At the ML-r²SCAN with HSE06 band edges level, the F$_{O}$ defect in K$_{2}$O$_{3}$Ti (Cmcm, orthorhombic) (in the growth that favours it most) (remark: further charges may be stable) shows a formation energy with the Fermi level at midgap of -0.54 eV.
At the ML-r2SCAN meta-GGA level, Si$_{4}$Zn$_{4}$Zr$_{5}$ (I4/m, tetragonal) shows a G-modulus of 79 GPa.